{"compound": "Ir(111) on ZnO(11−20) (wurtzite structure)", "method": "ML-r2SCAN+rVV10", "remark": "this method failed a lab check", "wetting angle [degrees]": 117}
{"compound": "Pd (111) bonded to TiC (110)", "method": "ML-r2SCAN+rVV10", "remark": "this method failed a lab check", "wetting angle [degrees]": 0}
{"compound": "CuZn (110) bonded to NiGe (111)", "method": "ML-r2SCAN+rVV10", "remark": "this method failed a lab check", "wetting angle [degrees]": 58}
{"compound": "Ag(001) on MgGa2O4(001) (spinel structure)", "method": "ML-r2SCAN+rVV10", "remark": "this method failed a lab check", "wetting angle [degrees]": 115}
{"compound": "Ag(001) on Ni2B(101) (CuAl2 structure)", "method": "ML-r2SCAN+rVV10", "remark": "this method failed a lab check", "wetting angle [degrees]": 3}
{"compound": "Nb(110) on Mo-ended Mo2B(001) (CuAl2 structure)", "method": "ML-r2SCAN+rVV10", "remark": "this method failed a lab check", "wetting angle [degrees]": 7}
{"compound": "Bi(0001) on Hf-ended SrHfO3(010) (orthorhombic perovskite structure)", "method": "ML-r2SCAN+rVV10", "remark": "this method failed a lab check", "wetting angle [degrees]": 63}
{"compound": "Pd(111) on Hf-ended HfB2(0001) (aluminium diboride structure)", "method": "ML-r2SCAN+rVV10", "remark": "this method failed a lab check", "wetting angle [degrees]": 0}
{"compound": "Mo (110) bonded to MoB2 (10−14)", "method": "ML-r2SCAN+rVV10", "remark": "this method failed a lab check", "wetting angle [degrees]": 68}
{"compound": "Sr (111) bonded to VB (111)", "method": "ML-r2SCAN+rVV10", "remark": "this method failed a lab check", "wetting angle [degrees]": 0}
{"compound": "Cu3Au(111) on HfSiO4(101) (zircon structure)", "method": "ML-r2SCAN+rVV10", "remark": "this method failed a lab check", "wetting angle [degrees]": 111}
{"compound": "Ta (110) bonded to ZnWO4 (010)", "method": "ML-r2SCAN+rVV10", "remark": "this method failed a lab check", "wetting angle [degrees]": 101}
{"compound": "La (001) bonded to LaOCl (001)", "method": "ML-r2SCAN+rVV10", "remark": "this method failed a lab check", "wetting angle [degrees]": 103}
{"compound": "Cu3Au (111) bonded to rutile-structured GeO2 (101)", "method": "ML-r2SCAN+rVV10", "remark": "this method failed a lab check", "wetting angle [degrees]": 102}
{"compound": "Pb (001) bonded to Y2Si2O7 (110)", "method": "ML-r2SCAN+rVV10", "remark": "this method failed a lab check", "wetting angle [degrees]": 95}
{"compound": "W (110) bonded to MoB (110)", "method": "ML-r2SCAN+rVV10", "remark": "this method failed a lab check", "wetting angle [degrees]": 76}
{"compound": "CuPd(110) on BeAl2O4(100) (olivine structure)", "method": "ML-r2SCAN+rVV10", "remark": "this method failed a lab check", "wetting angle [degrees]": 98}
{"compound": "Ta(110) on TiO2-ended SrTiO3(001) (cubic perovskite structure)", "method": "ML-r2SCAN+rVV10", "remark": "this method failed a lab check", "wetting angle [degrees]": 92}
{"compound": "Bi (0001) bonded to PbWO4 (101)", "method": "ML-r2SCAN+rVV10", "remark": "this method failed a lab check", "wetting angle [degrees]": 97}
{"compound": "Sr (111) bonded to WSi2 (110)", "method": "ML-r2SCAN+rVV10", "remark": "this method failed a lab check", "wetting angle [degrees]": 0}
{"compound": "Sr (111) bonded to Ta-terminated Ta2B (001)", "method": "ML-r2SCAN+rVV10", "remark": "this method failed a lab check", "wetting angle [degrees]": 0}
{"compound": "Y (0001) bonded to Sr-terminated SrSnO3 (010)", "method": "ML-r2SCAN+rVV10", "remark": "this method failed a lab check", "wetting angle [degrees]": 42}
{"compound": "Zr(0001) on ScPO4(100) (zircon structure)", "method": "ML-r2SCAN+rVV10", "remark": "this method failed a lab check", "wetting angle [degrees]": 104}
{"compound": "TiAl (101) bonded to Y2SiO5 (−111)", "method": "ML-r2SCAN+rVV10", "remark": "this method failed a lab check", "wetting angle [degrees]": 109}
{"compound": "Sn(100) on BeAl2O4(101) (olivine structure)", "method": "ML-r2SCAN+rVV10", "remark": "this method failed a lab check", "wetting angle [degrees]": 85}
{"compound": "Re(0001) on LaPO4(001) (monazite structure)", "method": "ML-r2SCAN+rVV10", "remark": "this method failed a lab check", "wetting angle [degrees]": 134}
{"compound": "V(110) on Ta2C(0001) (anti-CdI2 structure)", "method": "ML-r2SCAN+rVV10", "remark": "this method failed a lab check", "wetting angle [degrees]": 23}
{"compound": "NiAl(110) on ZnF2(100) (rutile structure)", "method": "ML-r2SCAN+rVV10", "remark": "this method failed a lab check", "wetting angle [degrees]": 126}
{"compound": "Cu3Au (111) bonded to Hf-terminated SrHfO3 (010)", "method": "ML-r2SCAN+rVV10", "remark": "this method failed a lab check", "wetting angle [degrees]": 107}
{"compound": "Cr(110) on PbWO4(001) (scheelite structure)", "method": "ML-r2SCAN+rVV10", "remark": "this method failed a lab check", "wetting angle [degrees]": 119}
{"compound": "Rh(111) on N-ended TaN(11−21) (ε-TaN structure)", "method": "ML-r2SCAN+rVV10", "remark": "this method failed a lab check", "wetting angle [degrees]": 72}
{"compound": "Tl (0001) bonded to YTaO4 (010)", "method": "ML-r2SCAN+rVV10", "remark": "this method failed a lab check", "wetting angle [degrees]": 99}